# Surrogate-model predictions for materials that may not exist (not first-principles results)

## amorphous Sb71Ag4Te25
ML-r²SCAN+rVV10 results
remark: a learned potential made the glass
Young's modulus: 28.8 GPa